A fitted model's guesses for real and hypothetical materials

Rb6Li2As2PS13 [P-1] / ML-DFT-HSE06 / predicted band gap 2.91 eV
CaSb2Te4 [R3m] / ML-DFT-HSE06 / predicted band gap 0.78 eV
Cu2AsF [P4122] / ML-DFT-HSE06 / predicted band gap 0.00 eV
NbP2S6 [P1] / ML-DFT-HSE06 / predicted band gap 1.21 eV
As2Te2O9 [R-3c] / ML-DFT-HSE06 / predicted band gap 3.77 eV
SrSc6PaTe10W3 [P-1] / ML-DFT-HSE06 / predicted band gap 0.04 eV
LaSOSe2 [P4/nmm] / ML-DFT-HSE06 / predicted band gap 0.00 eV
Cs2SrCa9In6Te14 [Ibam] / ML-DFT-HSE06 / predicted band gap 1.09 eV
calcium cobalt oxide (Ca7Co2O9) [C2/m] / ML-DFT-HSE06 / predicted band gap 4.18 eV
GdB2O4(OH) [P21/c] / ML-DD-RSH-CAM with spin-orbit coupling / predicted band gap 9.11 eV
BaSrAs [P4/nmm] / ML-DFT-HSE06 / predicted band gap 0.00 eV
Li4MnPtO4 [Pmmm] / ML-DFT-HSE06 / predicted band gap 1.27 eV
Li7In3Cu4Mo6O30 [P-1] / ML-DFT-HSE06 / predicted band gap 3.70 eV
Pb2SLa2 [Pnma] / ML-HSEsol / predicted band gap 0.00 eV
CsK2Sc(PO4)2 [P-3m1] / ML-GW (G₀W₀@r2SCAN) / predicted band gap 7.76 eV
vanadium nickel bromide (V3Ni3Br10) [P1] / ML-DFT-HSE06 / predicted band gap 1.79 eV
thallium mercury tin iodide (Tl2HgSnI4) [C2/m] / ML-DFT-HSE06 / predicted band gap 1.84 eV
Zn16Zr8Sn7MoTe32 [I-42m] / ML-DFT-HSE06 / predicted band gap 0.56 eV
CuFe2MnC2O4F12 [C2/c] / ML-DFT-HSE06 / predicted band gap 3.17 eV
Zn2Si2TeO9 [C2] / ML-DFT-HSE06 / predicted band gap 4.52 eV
potassium magnesium rhenium nitride (KMg2ReN4) [Pmn21] / ML-DFT-HSE06 / predicted band gap 3.79 eV
calcium tin telluride (Ca5SnTe6) [C2/m] / ML-DFT-HSE06 / predicted band gap 2.30 eV
cesium lanthanum bismuth selenide (Cs5LaBi4Se10) [C2/m] / ML-DFT-HSE06 / predicted band gap 2.09 eV
cesium indium antimonide (Cs6InSb3) [P21/m] / an ML model of an optimally tuned hybrid with spin-orbit coupling / predicted band gap 1.33 eV